Surrogate-model predictions

At the surrogate HSE06 level, carbon migration by the vacancy mechanism in AlN (space group P63mc) (wurtzite, on Al's site, paired with a vacancy of Al, charge -2) shows a rate-limiting migration barrier of 3.07 eV. At the ML-HSE06 level, a complex of Pd replacing C and vanadium replacing Si in 4H-carborundum (space group P6<sub>3</sub>mc) shows an association energy (positive if bound) for Pd<sub>C</sub>′ + vanadium<sub>Si</sub>′ -> (Pd<sub>C</sub>–vanadium<sub>Si</sub>)′′ of 0.83 eV. According to estimated r2SCAN, the -1 state of Sb(Al) diffusing via V(Al) in Al2O3 (corundum) has a migration barrier of 2.65 eV. According to ML-estimated HSE06, a Cd atom occupying a Hf site beside C replacing an O atom in HfO2 (space group Pca21) has a binding energy (positive if they attract) (between neutral defects) of 5.61 eV. According to surrogate HSE06, the As_Ga-V_N complex in wurtzite GaN has a binding energy (Fermi level at the valence band's top) of -1.41 eV. At the ML-HSE06 level, a single N interstitial as a nearest neighbour of As on the Si sublattice in α-quartz SiO2 (remark: shallow levels aren't counted) shows a E(+1/0) − E_VBM of 1.76 eV. At the surrogate HSE06 level, the nearest-neighbour configuration of Lu occupying one Ga site and Hf occupying one Ga site in monoclinic Ga2O3 shows a E_B (neutral) of 0.07 eV. At the surrogate HSE06 level, Se on O's site next to interstitial Li in monoclinic ZrO2 shows a neutral-state association energy of 0.31 eV. According to ML-HSE06, a nearest-neighbor pair of a missing oxygen atom and iodine on the oxygen site in c-In2O3 (remark: shallow levels aren't counted) has a (+2/+1) level measured from the valence band maximum of 2.41 eV. At the ML-estimated HSE06 level, Au at a site normally held by Si directly beside Al occupying one Si site in silicon (remark: shallow levels aren't counted) shows a ε(-1/-2) referenced to the valence band edge of 1.09 eV.